# Output of a DFT surrogate for possibly hypothetical materials

With ML-r2SCAN+rVV10, we obtain for amorphous Si81N19 oxynitride with 79% N (remark: a learned potential made the glass) an E-modulus of 234 GPa.
With ML-r2SCAN+rVV10, we obtain for a-Pb$_{0.79}$Ta$_{0.21}$O$_x$ (remark: a learned potential made the glass) an E-modulus of 35 GPa.
Calculations on amorphous Ge26Se31Te31Ag12 with ML-r2SCAN+rVV10 (remark: a learned potential made the glass) yield an E-modulus of 26 GPa.
Calculations on Fe$_{0.4}$B$_{0.35}$W$_{0.25}$ metallic glass with ML-r²SCAN (remark: a learned potential made the glass; the modulus is about 15% above a fully relaxed glass's) yield an E-modulus of 234 GPa.
With ML-r2SCAN+rVV10, we obtain for a-Se$_{0.53}$Te$_{0.36}$Ge$_{0.11}$ (remark: a learned potential made the glass) an E-modulus of 16 GPa.
With ML-r2SCAN+rVV10, we obtain for a-Zr$_{0.66}$Al$_{0.24}$Ta$_{0.1}$O$_x$ (remark: a learned potential made the glass) an E-modulus of 139 GPa.
Calculations on Ni$_{0.97}$Si$_{0.03}$ metallic glass (mass density 2.401 g cm⁻³) with ML-r2SCAN+rVV10 (remark: a learned potential made the glass) yield an E-modulus of 162 GPa.
With ML-r2SCAN+rVV10, we obtain for a-C$_{0.52}$S$_{0.48}$ (mass density 2.283 g cm⁻³) (remark: a learned potential made the glass) an E-modulus of 74 GPa.
Calculations on amorphous Ge34Zr27As21In18 oxide with ML-r2SCAN+rVV10 (remark: a learned potential made the glass) yield an E-modulus of 82 GPa.
With ML-r2SCAN+rVV10, we obtain for amorphous B28S72 (remark: a learned potential made the glass) an E-modulus of 15 GPa.
With ML-r2SCAN+rVV10, we obtain for amorphous silicon titanium oxynitride (Si$_{0.61}$Ti$_{0.39}$O$_{1.53}$N$_{0.313}$) (remark: a learned potential made the glass) an E-modulus of 96 GPa.
Calculations on a-K$_{0.47}$Ti$_{0.22}$Ge$_{0.17}$La$_{0.14}$O$_x$ with ML-r2SCAN+rVV10 (remark: a learned potential made the glass) yield an E-modulus of 45 GPa.
Calculations on a-Ga$_{0.65}$C$_{0.18}$H$_{0.15}$O$_{0.02}$ (mass density 2.374 g cm⁻³) with ML-r2SCAN+rVV10 (remark: a learned potential made the glass) yield an E-modulus of 128 GPa.
Calculations on a-Ta$_{0.79}$Ge$_{0.21}$O$_x$ with ML-r2SCAN+rVV10 (remark: a learned potential made the glass) yield an E-modulus of 86 GPa.
With ML-r2SCAN+rVV10, we obtain for amorphous hafnium silicon oxynitride (Hf$_{0.63}$Si$_{0.37}$O$_{1.825}$N$_{0.117}$) (remark: a learned potential made the glass) an E-modulus of 117 GPa.
Calculations on amorphous Ge81Nb19 oxide with ML-r2SCAN+rVV10 (remark: a learned potential made the glass) yield an E-modulus of 46 GPa.
With ML-r2SCAN+rVV10, we obtain for a-Ta$_{0.54}$Zr$_{0.23}$Y$_{0.23}$O$_x$ (remark: a learned potential made the glass) an E-modulus of 108 GPa.
Calculations on a-Si$_{0.62}$Al$_{0.22}$Te$_{0.16}$O$_x$ with ML-r2SCAN+rVV10 (remark: a learned potential made the glass) yield an E-modulus of 63 GPa.
With ML-r2SCAN+rVV10, we obtain for amorphous hafnium silicon oxynitride (Hf$_{0.51}$Si$_{0.49}$ON$_{0.667}$) (remark: a learned potential made the glass) an E-modulus of 144 GPa.
With ML-r2SCAN+rVV10, we obtain for a-Te$_{0.6}$Ge$_{0.27}$Se$_{0.07}$Sb$_{0.06}$ (remark: a learned potential made the glass) an E-modulus of 21 GPa.
With ML-r2SCAN+rVV10, we obtain for amorphous boron silicon oxynitride (B$_{0.67}$Si$_{0.33}$O$_{0.867}$N$_{0.532}$) (remark: a learned potential made the glass) an E-modulus of 74 GPa.
With ML-r2SCAN+rVV10, we obtain for a-Se$_{0.51}$Sb$_{0.24}$As$_{0.16}$S$_{0.09}$ (remark: a learned potential made the glass) an E-modulus of 18 GPa.
With ML-r2SCAN+rVV10, we obtain for a-CH (atomic ratio C:H = 56:44, mass density 1.506 g cm⁻³) (remark: a learned potential made the glass) an E-modulus of 58 GPa.
Calculations on amorphous hafnium-silicon (30 at.% Hf and 70 at.% Si, mass density 1.587 g cm⁻³) with ML-r2SCAN+rVV10 (remark: a learned potential made the glass) yield an E-modulus of 82 GPa.